formula, theory, valence offset (film less substrate) [eV]
film of SiS2(010) on Cu2GeSe3(010), ML-r2SCAN+rVV10 with HSE06 band edges, -1.70